Predictions of a model fitted to DFT for real and hypothetical materials (not simulated directly)

ML-DFT-r2SCAN run on Li2Ca2Mg2Pb2S7 (R-3m) finished: estimated band gap = 2.22 eV
ML-DFT-r2SCAN run on amorphous SiO2/HfO2 with a mixed-oxide dipole layer (50% W, 50% Zr) (remark: a learned potential made the glass; this method failed a lab check; the HfO2 is largely crystalline) finished: threshold voltage shift = -0.150 V
ML-DFT-r2SCAN run on face-centered cubic platinum, Ta in dilute solid solution finished: heat of solution with respect to the pure elemental solute = -3.84 eV
ML-r²SCAN+rVV10 with HSE06 band edges run on WMoSe4 (Cmm2), interstitial H atom (H_i) (remark: further charges may be stable) finished: (+/0) level relative to the valence band maximum = 1.08 eV
ML-DFT-r2SCAN run on (010) Ba12InSi5 surface (Immm) finished: surface energy γ = 0.42 J/m²
ML-r²SCAN+rVV10 with HSE06 band edges run on Sb(0001) bonded to SrF2(110) finished: n-type barrier height = 5.05 eV
ML-DFT-r2SCAN run on amorphous W60Zn18N22 (at.%) (remark: a learned potential made the glass; the modulus is about 15% above a fully relaxed glass's) finished: elastic modulus (E) = 193 GPa
ML-r²SCAN with HSE06's shift run on amorphous (ZrO2)0.613(La2O3)0.227(HfO2)0.16 (remark: a learned potential made the glass; this method failed a lab check) finished: estimated Tauc bandgap Eg = 5.23 eV
ML-r²SCAN+rVV10 run on (10-10) AlIn3Ga2As6 surface (P321) finished: ionization energy = 5.16 eV
ML-r²SCAN+rVV10 run on Ba6Pd2Ge (Aea2) finished: bulk modulus B = 18.0 GPa
ML-r²SCAN+U run on Rb3PuF6 (P21/c) finished: heat of formation = -3.43 eV per atom
ML-DFT-HSE06 run on C4H16Cl2N8MnS4 (I4) finished: estimated band gap = 4.21 eV